Machine-learning estimates, not calculations

compound & method & remark & work of separation [J m-2] \\
\hline
tetragonal WSi2(110) deposited on cubic ZrN(100) & estimated r2SCAN+rVV10 & - & 2.5 \\
perovskite PrScO3(100) deposited on spinel Co3O4(110) & estimated r2SCAN+rVV10 & - & 2.8 \\
D03 LaMg3(110) deposited on cubic LuPd(110) & estimated r2SCAN+rVV10 & - & 1.9 \\
cubic Laves phase HfMo2(110) deposited on monoclinic HfS3(001) & estimated r2SCAN+rVV10 & this method failed a lab check: work of separation & 2.9 \\
hexagonal YGa2(0001) deposited on trigonal BiPO4(10-10) & estimated r2SCAN+rVV10 & this method failed a lab check: work of separation & 2.5 \\
R-3m RbLuSe2(0001) on P63mc CdS(11-20) & estimated r2SCAN+rVV10 & - & 0.4 \\
In(101) on a B-terminated ReB2(0001) substrate & estimated r2SCAN+rVV10 & this method has passed no lab check, and failed one on pairs that react & 1.1 \\
CsCl-type PrCd(111) deposited on trigonal HfS2(0001) & estimated r2SCAN+rVV10 & this method failed a lab check: work of separation & 1.4 \\
Pm-3m SrTl(100) on I4/mmm Hf3Te2(001) & estimated r2SCAN+rVV10 & - & 1 \\
rhombohedral PdCoO2(0001) deposited on L12 HfIr3(100) & estimated r2SCAN+rVV10 & - & 5.7 \\
2H-AgAlO2(11-20) deposited on monoclinic Nb2O5(001) & estimated r2SCAN+rVV10 & - & 1.4 \\
Fm-3m Fe3Al(100) on I4/mmm Ba3In2O6(001) & estimated r2SCAN+rVV10 & this method failed a lab check: work of separation & 1.4 \\
Ccce AuSn4(001) on P42/mnm IrO2(100) & estimated r2SCAN+rVV10 & - & 2 \\
trigonal Ta2C(01-11) deposited on hexagonal NbN(10-12) & estimated r2SCAN+rVV10 & - & 3.7 \\
Fm-3m Co2MnGa(111) on C2/m Nb6C5(110) & estimated r2SCAN+rVV10 & - & 4.6 \\
rhombohedral Al2O3(0001) deposited on hexagonal ZnO(10-10) & estimated r2SCAN+rVV10 & - & 1.7 \\
fcc Pt(111) deposited on hexagonal Pt2Ge(10-10) & estimated r2SCAN+rVV10 & - & 3.4 \\
Ti(0001) on a NbSi2(0001) substrate & estimated r2SCAN+rVV10 & this method has passed no lab check, and failed one on pairs that react & 4.6 \\
cubic HfN(100) deposited on B2 YAg(111) & estimated r2SCAN+rVV10 & - & 1.9 \\
Fm-3m RbI(100) on I-42m Cu2ZnSiTe4(001) & estimated r2SCAN+rVV10 & - & 0.3 \\
tetragonal TlInSe2(211) deposited on rock-salt NiO(100) & estimated r2SCAN+rVV10 & - & 0.8 \\
cubic MgPd(110) deposited on antiperovskite Na3OCl(100) & estimated r2SCAN+rVV10 & this method failed a lab check: work of separation & 1.3 \\
hexagonal Ho(10-11) deposited on orthorhombic NiSi(011) & estimated r2SCAN+rVV10 & - & 3.7 \\
TiN(001) on a MoSi2(101) substrate & estimated r2SCAN+rVV10 & this method has passed no lab check, and failed one on pairs that react & 1.9 \\